Estimated by a model fitted to DFT

TmIn3(111) [Pm-3m]/copper indium sulfide (101) [I-42d]
functional: ML-estimated r2SCAN+rVV10
remark: this method failed a lab check: work of separation
work of separation: 1.24 J/m²

Pt3Si(110) [C2/m]/tin dioxide (100) [P42/mnm]
functional: ML-estimated r2SCAN+rVV10
remark: this method failed a lab check: work of separation
work of separation: 1.83 J/m²

CaCd2As2(0001) [P-3m1]/molybdenum disulfide (0001) [R3m]
functional: ML-estimated r2SCAN+rVV10
work of separation: 0.48 J/m²

iridium(110) [Fm-3m]/nickel nitride (10-11) [P6322]
functional: ML-estimated r2SCAN+rVV10
work of separation: 4.97 J/m²

Co2FeAl(110) [Fm-3m]/Pt3Si(10-1) [C2/m]
functional: ML-estimated r2SCAN+rVV10
work of separation: 3.79 J/m²

yttrium(0001) on titanium dioxide (001) (brookite type)
functional: ML-estimated r2SCAN+rVV10
remark: this method failed a lab check: a work of adhesion's change between two substrates
work of separation: 2.81 J/m²

Fm-3m LaN(100) on Fm-3m CaS(100)
functional: ML-estimated r2SCAN+rVV10
work of separation: 0.52 J/m²

SiGe(110) [F-43m]/gallium phosphide (110) [F-43m]
functional: ML-estimated r2SCAN+rVV10
work of separation: 2.62 J/m²

nickel antimonide (10-11) [P63/mmc]/germanium(100) [Fd-3m]
functional: ML-estimated r2SCAN+rVV10
remark: this method failed a lab check: work of separation
work of separation: 2.36 J/m²

I4/mcm Hf2Si(211) on Pm-3n V3Si(110)
functional: ML-estimated r2SCAN+rVV10
work of separation: 4.1 J/m²

HfMo2(100) [Fd-3m]/lanthanum(111) [Fm-3m]
functional: ML-estimated r2SCAN+rVV10
work of separation: 3.12 J/m²

gold(111) [Fm-3m]/CaMg2As2(10-11) [P-3m1]
functional: ML-estimated r2SCAN+rVV10
remark: this method failed a lab check: work of separation
work of separation: 1.22 J/m²